All values below are estimates from a machine-learned model of what the named method would give, not calculations or measurements. Some random noise has been added.

The ML-predicted r2SCAN result for the interfacial work of separation (both surfaces relaxed, impurity retained by the one that binds it more strongly) of YTaO4(-111) (M′-fergusonite structure) coated with Cd(0001), with H impurities at 2.9e14 cm⁻² at the boundary (remark: not checked against measurements) is 0.1 J/m2.
With the ML-predicted r2SCAN functional, the separation energy per unit area (after relaxation, impurity kept on the side that minimizes the energy) for the La(111)/W-ended WC(0001) (tungsten carbide structure) boundary decorated with O at a dose of 2.3e14 cm^-2 (remark: not checked against measurements) works out to 2.6 J/m2.
The ML-predicted r2SCAN+rVV10 prediction for the relaxed separation energy per unit area of a film of Bi(0001) on Al-ended 211 MAX-type V2AlC(0001) with 12.2 atoms/nm² of H at the interface (remark: this method has passed no lab check, and failed one on pairs that react) is 0.4 J/m².
We report the ML-predicted r2SCAN work of separation (relaxed, with the impurity staying on whichever surface gives the lower energy) for Fe2P-type Pd2Si(11-21) covered first with C impurities at 2.8e14 cm⁻² and then with Sb(0001) (remark: not checked against measurements) as 0.5 J/m².
The ML-predicted r2SCAN+rVV10 result for the interfacial work of separation of the CuAu(101)/TiSi2(111) (C54 structure) stack with a sheet density of 8.9e14 Mg atoms per cm² between the layers (remark: this method has passed no lab check, and failed one on pairs that react) is 1.8 J/m2.
Based on ML-predicted r2SCAN, the relaxed separation work for Sc(0001) on B-ended aluminium diboride-type HfB2(0001) with 8.4 C atoms per square nanometre trapped beneath the film (remark: not checked against measurements) is estimated at 3.49 J/m².
If you need the interfacial work of separation (both surfaces relaxed, impurity retained by the one that binds it more strongly) for rutile-type TiO2(100) covered first with 12.3 atoms of Al per square nanometre and then with V(110) (remark: this method failed a lab check: a work of adhesion's change between two substrates), ML-predicted r2SCAN+rVV10 gives 1.57 J/m².
Within the ML-predicted r2SCAN approximation, the work of adhesion (energy per area to part the interface into relaxed surfaces, leaving the impurity where the energy is lower) for Sb(0001) in contact with Mo-ended cubic perovskite-type SrMoO3(001) across an interface containing N at a coverage of 1.57 ML (remark: not checked against measurements) takes the value 0.1 J/m2.
Here the impurity-modified work of separation for the Ag(001)/Ta-ended Ta2B(001) (CuAl2 structure) interface with 7.5 atoms of O per square nanometre (remark: this method has passed no lab check, and failed one on pairs that react) is given by ML-predicted r2SCAN+rVV10 as about 1.0 J/m2.
In ML-predicted r2SCAN+rVV10, the relaxed work of adhesion associated with Be(0001) on B-ended NbB2(0001) (aluminium diboride structure) with 5.2 atoms/nm² of B where the two meet (remark: this method has passed no lab check, and failed one on pairs that react) is 1.87 J/m².
